Estimated by a model fitted to DFT

Within ML-estimated r2SCAN+rVV10, cubic Cu₃Au(100) deposited on α-Ti₃SiC₂(0001) is found to have a W_sep of 4.42 J m-2.
hexagonal MgB₂(101̄1) deposited on cubic LaRu₂(110) was studied in ML-estimated r2SCAN+rVV10, where its W_sep equals 3.45 J m-2.
the interface between CoAl(110) and TiB(210) was studied in ML-estimated r2SCAN+rVV10 (remark: this method has passed no lab check, and failed one on pairs that react), where its W_sep equals 4.46 J m-2.
Within ML-estimated r2SCAN+rVV10, orthorhombic ZrPtGe(100) deposited on rhombohedral Ti₅Al₂C₃(0001) is found to have a W_sep of 4.06 J m-2.
Within ML-estimated r2SCAN+rVV10, cubic LaRh₂(111) deposited on monoclinic MoO₂(101̄) is found to have a W_sep of 2.4 J m-2.
Within ML-estimated r2SCAN+rVV10, rhombohedral ScCl₃(0001) deposited on cubic ScPdSb(110) is found to have a W_sep of 0.3 J m-2.
cubic ZrMo₂(111) deposited on cubic ZrIr₃(100) was studied in ML-estimated r2SCAN+rVV10, where its W_sep equals 6.14 J m-2.
hexagonal TaS₂(0001) deposited on hexagonal Mg(0001) was studied in ML-estimated r2SCAN+rVV10, where its W_sep equals 1.53 J m-2.
Within ML-estimated r2SCAN+rVV10, monoclinic YNbO₄(221̄) deposited on ε-GaSe(0001) is found to have a W_sep of 0.3 J m-2.
Pm-3m TmAu(111) on P63/mmc BaAgSb(0001) was studied in ML-estimated r2SCAN+rVV10 (remark: this method failed a lab check: work of separation), where its W_sep equals 1.21 J m-2.
tetragonal WB(001) deposited on hexagonal Ru(101̄0) was studied in ML-estimated r2SCAN+rVV10, where its W_sep equals 5.16 J m-2.
Within ML-estimated r2SCAN+rVV10, cubic ScPt₃(100) deposited on tetragonal MnGa(001) is found to have a W_sep of 5.25 J m-2.